compound	space group	method	remark	result
VSi2/Ga2AsP (001)	-	ML-r²SCAN	-	interface energy 1.63 J/m²
Ca(ClO3)2·2H2O	P21/c	ML-r2SCAN+rVV10	without LO-TO splitting	top optical phonon 3661 cm-1
K0.5Na0.5Ta0.5Sb0.5O3/Sr0.5Ca0.5HfO3 heterostructure grown on Sr0.5Pb0.5ZrO3(001)	-	an ML model of a dielectric-dependent hybrid with spin–orbit coupling	this method failed a lab check	hole barrier from the first layer into the second 0.13 eV
a-Al23.3Y9.7Si5.8O61.2	-	ML-r2SCAN+rVV10	a learned potential made the glass	Young's modulus 120 GPa